Surrogate-model predictions

{"compound": "LuNbO₄(110) (C2/c) with an OsAl₂(001) (I4/mmm) overlayer", "method": "ML-predicted r2SCAN+rVV10", "work of separation W_sep [J/m²]": 1.45}
{"compound": "Mg₂Sn(111) (Fm3̄m) with a RuAl₂(001) (Fddd) overlayer", "method": "ML-predicted r2SCAN+rVV10", "work of separation W_sep [J/m²]": 1.67}
{"compound": "PbTiO₃(100) (P4mm) with a RhSi(110) (P2₁3) overlayer", "method": "ML-predicted r2SCAN+rVV10", "remark": "this method failed a lab check: work of separation", "work of separation W_sep [J/m²]": 1.27}
{"compound": "GaP(111)A (F4̄3m) with a Nb₃Te(111) (Pm3̄n) overlayer", "method": "ML-predicted r2SCAN+rVV10", "remark": "this method failed a lab check: work of separation", "work of separation W_sep [J/m²]": 3.13}
{"compound": "C(111) (Fd3̄m) with a Pd₃P₂S₈(0001) (P3̄m1) overlayer", "method": "ML-predicted r2SCAN+rVV10", "work of separation W_sep [J/m²]": 0.93}
{"compound": "ZrS₃(001) (P2₁/m) with an YPt₂(110) (Fd3̄m) overlayer", "method": "ML-predicted r2SCAN+rVV10", "remark": "this method failed a lab check: work of separation", "work of separation W_sep [J/m²]": 1.79}
{"compound": "I-4 Zr3Te(110) on Fm-3m Rb2S(110)", "method": "ML-predicted r2SCAN+rVV10", "remark": "this method failed a lab check: work of separation", "work of separation W_sep [J/m²]": 1.12}
{"compound": "YCo₅(0001) (P6/mmm) with a CuMnAs(100) (P4/nmm) overlayer", "method": "ML-predicted r2SCAN+rVV10", "work of separation W_sep [J/m²]": 3.36}